Surrogate-model predictions

ML-estimated r2SCAN+rVV10 run on ThNi2 (0001) [P6/mmm]/Ca3V2O8 (100) [C2/m] interface (remark: this method failed a lab check: work of separation) finished: ideal work of separation = 1.29 J/m²
ML-estimated r2SCAN+rVV10 run on Mo (100) [Im-3m]/ZnSiAs2 (110) [I-42d] interface (remark: this method failed a lab check: work of separation) finished: ideal work of separation = 3.26 J/m²
ML-estimated r2SCAN+rVV10 run on SiO2 (001) [P41212]/SrTe (100) [Fm-3m] interface finished: ideal work of separation = 1.58 J/m²
ML-estimated r2SCAN+rVV10 run on Pd (110) [Fm-3m]/Ta3B2 (100) [P4/mbm] interface finished: ideal work of separation = 5.74 J/m²
ML-estimated r2SCAN+rVV10 run on YB2 (10-11) [P6/mmm]/NiSb (0001) [P63/mmc] interface finished: ideal work of separation = 3.35 J/m²
ML-estimated r2SCAN+rVV10 run on Fm-3m NiSi2(111) on I4/mcm Fe2B(101) finished: ideal work of separation = 3.73 J/m²
ML-estimated r2SCAN+rVV10 run on CaBr2 (100) [Pnnm]/Y2SiO5 (10-1) [C2/c] interface finished: ideal work of separation = 0.79 J/m²
ML-estimated r2SCAN+rVV10 run on Fm-3m Cu(111) on Pnma SrZnO2(001) (remark: this method failed a lab check: work of separation) finished: ideal work of separation = 1.44 J/m²